Estimates from a network trained on simulations for known or invented materials (not first-principles results):

formula; symmetry; functional; average plasma frequency [eV]
CrPd₃Au₄; Immm, no. 71; ML-r²SCAN, from the Fermi surface; 4.14